ML estimates for known or invented materials.

Pb₀.₈₃Sr₀.₁₇O glass
functional: ML-r2SCAN+rVV10
remark: a learned potential made the glass
formation energy: -1.5 eV/atom

amorphous As46S32Se22
functional: ML-r2SCAN+rVV10
remark: a learned potential made the glass
formation energy: 0.0 eV/atom

amorphous Si89Al11 oxynitride with 33% N
functional: ML-r2SCAN+rVV10
remark: a learned potential made the glass
formation energy: -2.3 eV/atom

amorphous Ta oxynitride with 66% N
functional: ML-r2SCAN+rVV10
remark: a learned potential made the glass
formation energy: -1.9 eV/atom

amorphous Nb53Hf47 oxide
functional: ML-r2SCAN+rVV10
remark: a learned potential made the glass
formation energy: -3.2 eV/atom

As₈Sb₃₃Te₅₉ glass
functional: ML-r2SCAN+rVV10
remark: a learned potential made the glass
formation energy: 0.0 eV/atom

amorphous Si84Hf16 oxide
functional: ML-r2SCAN+rVV10
remark: a learned potential made the glass
formation energy: -3.1 eV/atom

Sb₂₆Se₅₄Te₂₀ glass
functional: ML-r2SCAN+rVV10
remark: a learned potential made the glass
formation energy: -0.1 eV/atom